Estimates, from a fitted model

Columns: ML-estimated static dielectric constant ε_s; ML-estimated formation enthalpy [eV/atom]; ML-estimated high-frequency dielectric constant
CaNi(CO3)2 = 7.5 -2.0 3.03
O₁₄Sb₃Y₃Zn₂ (space group R3̄m, No. 166) = 15.8 -2.6 3.81
FeInNi₂O₅ = 13.4 -1.6 4.97
Al₀.₅Sc₀.₅P (space group P6₃mc, No. 186) = 16.0 -1.1 8.9
ordered FeSe₁.₅S₄.₅ = 8.4 -0.19 7.2
B₃LaO₁₀Sr₄ = 11.2 -3.2 3.03
Ba0.8Al0.2O = 22.0 -3.0 3.71
CoEuO₃ = 19.8 -2.4 7.3
K₂H₆C₁₂ON₁₈ = 5.00 0.03 3.00
O₈SnZr₃ (space group Pbcn, No. 60) = 21.5 -3.3 4.43
Ba2YbTa0.7Nb0.3Ce0.018O6.036 = 32.1 -3.5 4.17
SrLa2SnO6 = 19.5 -3.2 4.04
Be₀.₉₄Zn₀.₀₆P₂ = 9.5 -0.41 8.5
BaCoO₈Se₂ = 8.9 -1.5 3.17
Co2MgWO6 = 15.2 -2.1 4.44
BiTaTiO6 = 106 -2.6 5.7
Ti2Zn9B6O22 (space group P-1) = 11.0 -2.4 3.40
EuH4V2ClO8 = 8.8 -2.1 3.61
LiBr₀.₄F₀.₆ = 10.4 -2.6 2.54
potassium calcium bromide = 7.3 -2.3 2.79
La₀.₁Ca₀.₉MnO₃ = 35.3 -2.6 6.9
Cs₂La₂O₁₀Zr₃ = 32.2 -3.5 4.06
Lu₂Mo₂O₁₃Te₂ = 14.8 -2.3 4.30
K3V7Zn3Cd2O24 = 9.3 -2.2 3.67
Al₀.₉₅Ga₀.₀₅N = 9.1 -1.6 4.20
AlB₃O₁₀Sr₄ = 9.2 -3.2 2.84
Sr₅Ta₃.₇Nb₀.₃O₁₅ = 34.5 -3.3 4.13
Ta₁.₉₂Nb₀.₀₈MnO₆ = 22.7 -2.9 4.65
YH4Br3O11 = 7.3 -0.75 3.07
Co₀.₉₅Cr₂O₄Zn₀.₀₅ = 10.7 -2.1 4.91
NiO₇Si₂Sr₂ = 8.4 -3.0 2.80
cesium ozonide = 6.1 -0.68 2.50